This document contains no calculations or measurements, only machine-learned estimates of what each named method would give. Some random noise has been added.

If estimated r2SCAN is used for an extra Na atom between lattice sites at the interface of SiGe(110) with an overlayer of V (remark: an idealized interface), the resulting segregation energy (negative when the best interface site is more stable than a site inside the semiconductor) is -0.77 eV.
The incremental interstitial binding energy that estimated HSE06 assigns to interstitial O attached to the vacancy-centred SiV cluster in diamond-cubic Ge (Fd-3m) (remark: all defects neutral) is about 2.59 eV.
Next is substitutional Se on the Si site at the NiGe (MnP type)/Si(111) interface (remark: an idealized interface), where estimated r2SCAN puts the segregation energy at -1.3 eV.
According to estimated r2SCAN+rVV10, the relaxed film-substrate work of separation for TiN(001) in contact with LaAlO3(11-20) (rhombohedral perovskite structure) across an interface containing H impurities at 1.1e15 cm⁻² (remark: this method failed a lab check: a work of adhesion's change between two substrates) equals 0.4 J m⁻².
Estimated HSE06 predicts the binding energy (positive if they attract) (between neutral defects) for the (S<sub>i</sub>–Cu<sub>Ge</sub>) defect complex in zinc-blende Si<sub>0.5</sub>Ge<sub>0.5</sub> (F-43m, chemically ordered alloy) to be about 1.20 eV.
In estimated r2SCAN+rVV10, the work of separation associated with an interface holding 4.1e14 F atoms per square centimetre between Rh(111) and OsO2(101) (rutile structure) (remark: this method has passed no lab check, and failed one on pairs that react) is 1.50 J m⁻².
The estimated HSE06 prediction for the sequential binding energy (energy with which the preformed neutral cluster holds one further neutral interstitial) of an interstitial Ag atom bound to a vacancy whose nearest neighbours include one In in diamond-cubic Ge (Fd-3m) is about 2.7 eV.
We report the estimated r2SCAN segregation energy (negative when the best interface site is more stable than a site inside the semiconductor) for a substitutional P atom at the interface that Si(110) forms with Pt7Cu (relaxed from COD 9017665) (remark: an idealized interface) as -1.07 eV.
For reference, the estimated HSE06 interstitial binding energy (relative to the existing neutral cluster and a distant neutral interstitial, positive if bound) for the complex formed when the Zr_i defect joins a vacant site bordered by four Ge in substitutional positions in diamond cubic elemental silicon is about 2.79 eV.
